formula & method & remark & result \\
\hline
silicon titanium oxide glass (Ti/(Si+Ti) = 0.11) & ML-r2SCAN & a learned potential made the glass & predicted gap with tail states 4.07 eV \\
amorphous Al51Ga34La15 oxide & ML-HSE06 & a learned potential made the glass & predicted gap with tail states 4.92 eV \\
glassy Si0.93Ta0.07O1.583N0.301 & ML-HSE06 & a learned potential made the glass & predicted gap with tail states 4.02 eV \\
glassy Si0.79Mg0.21O1.324N0.311 & ML-r2SCAN & a learned potential made the glass & predicted gap with tail states 3.73 eV \\
glassy 40.3La2O3·56.1SiO2·3.6Al2O3 & ML-HSE06 & a learned potential made the glass & predicted gap with tail states 5.58 eV \\
glassy Ga15Si4Te62Se19 & ML-HSE06 & a learned potential made the glass & predicted gap without tail states 1.37 eV \\
glassy 33.3Al2O3·62.7MgO·4SiO2 & ML-HSE06 & a learned potential made the glass & predicted gap with tail states 4.78 eV \\
glassy Ge19As19Te50Se12 & ML-HSE06 & a learned potential made the glass & predicted gap without tail states 1.45 eV \\
glassy Ge74Sb26 & ML-HSE06 & a learned potential made the glass & predicted gap without tail states 1.37 eV \\
glassy Ge36Te9Se55 & ML-r2SCAN+D3 & a learned potential made the glass & predicted gap without tail states 1.44 eV \\
glassy Ga0.69Sr0.31O0.788N0.371 & ML-r2SCAN & a learned potential made the glass & predicted gap with tail states 2.41 eV \\
glassy 62.1MgO·24.8Al2O3·13.1Ta2O5 & ML-HSE06 & a learned potential made the glass & predicted gap with tail states 5.08 eV \\